Machine-learning estimates, not calculations

| Crystal | Space group | Case | Functional | Remark | Result |
|---|---|---|---|---|---|
| BN | F-43m | Al_B-Ti_B pair | ML-HSE06 | shallow levels aren't counted | ε(0/-1) − E_V 4.94 eV |
| β-Si3N4 | - | Fe on Si's site next to Zr on Si's site | ML-HSE06 | shallow levels aren't counted | energy of the -2/-3 transition above the valence band top 5.45 eV |
| alpha-quartz GeO2 | - | vacancy of Ge next to interstitial Li | ML-estimated HSE06 | shallow levels aren't counted | -1/-3 ionization level above the VBM 3.57 eV |
| wurtzite GaN | P63mc | F interstitial beside K at a Ga site | ML-estimated HSE06 | shallow levels aren't counted | transition level above valence band (+1/0) 0.69 eV |
| bixbyite In2O3 | - | Hf_In-S_O complex | estimated HSE06 | shallow levels aren't counted | +5/+3 level relative to the VBM 0.54 eV |
| monoclinic ZrO2 | P21/c | nearest-neighbor pair of a W atom occupying a Zr site and Sc in place of one Zr atom | ML-estimated HSE06 | shallow levels aren't counted | position of the +1/0 level above the VBM 3.16 eV |
| cubic BAs | F-43m | nearest-neighbor pair of Sn on the B site and Ag in place of one B atom | estimated HSE06 | shallow levels aren't counted | ε(+1/0) − E_V 0.44 eV |
| cuprite Cu2O | - | Sn_Cu substitutional defect adjacent to substitutional Nb on the Cu site | ML-predicted HSE06 | shallow levels aren't counted | ε(+1/0) referenced to the valence band edge 1.68 eV |